1. AgIn3P2Se2 (space group P-4m2): ML-r²SCAN+rVV10 and r²SCAN strongest infrared line 301 cm-1